formula	space group	system	functional	remark	result
Li$_{2}$NiO$_{7}$P$_{2}$	P2$_{1}$	-	ML-r²SCAN+U	-	conduction-band effective mass 33 mₑ
Ir with Cr in solid solution (550 K)	-	-	ML-r2SCAN meta-GGA	-	Gibbs free energy of grain boundary segregation -0.12 eV
C13H6S12	P-1	(21-2) surface, from the bulk band edges	ML-HSE06 hybrid DFT	-	ionization potential (IP) 5.64 eV
BaFFeSe	Cmme	-	ML-r2SCAN meta-GGA	-	static dielectric constant ε$_{0}$ 14.1
CaZrO$_{3}$/BaHf$_{x}$Ge$_{1-x}$O$_{3}$ (x = 0.25), strained to SrTiO$_{3}$ (001)	-	-	an ML model of a dielectric-dependent hybrid with spin–orbit coupling	this method failed a lab check	valence-band offset (CaZrO$_{3}$ minus BaHf$_{0.25}$Ge$_{0.75}$O$_{3}$) -0.26 eV
LaMg$_{2}$N$_{4}$P	I-42m	-	ML-r2SCAN meta-GGA	without LO-TO splitting	highest phonon wavenumber at q = 0 (without LO–TO splitting) 884 cm-1
LaCu3P2	P-1	-	ML-HSE06 hybrid DFT	-	predicted bandgap 0.00 eV
amorphous SiO$_{2}$/HfO$_{2}$ gate stack with 75% Sn–25% Be oxide dipole layer	-	-	ML-r2SCAN meta-GGA	a learned potential made the glass; this method failed a lab check; the HfO2 is largely crystalline	change in threshold voltage 0.003 V
Cu$_{2}$GeS$_{4}$Zn(010) surface	Pmn2$_{1}$	from the bulk band edges	ML-r2SCAN meta-GGA	-	ionization potential (IP) 5.08 eV
I4/mmm MoSi$_{2}$(110) grown on Fd-3m ZrW$_{2}$(110)	-	-	ML-r²SCAN+rVV10	this method failed a lab check	W$_{sep}$ 4.78 J m-2
P$_{5}$Rh$_{6}$Ta(001) surface	Cmmm	-	ML-RPBE	-	ΔE_C (RPBE) 2.94 eV
K$_{4}$O$_{3}$Sr	Pmma	-	ML-r2SCAN meta-GGA	-	predicted bandgap 2.16 eV